Estimates from a network trained on simulations:

Formula & Symmetry & Theory & Result \\
\hline
Ba2Mg2P2O & C2/m & ML-DFT-HSE06 & ε_∞ 6.20 \\
KSr2Cl5 & P21/m & ML-DFT-r2SCAN & ε_elec from r2SCAN 2.64 \\
Ca2CoWO6 & P21/c & ML-r2SCAN+U and PBEsol+U & ε_∞ 5.24 \\
Y2CSe & R-3m & ML-DFT-HSE06 & ε_∞ 11.5 \\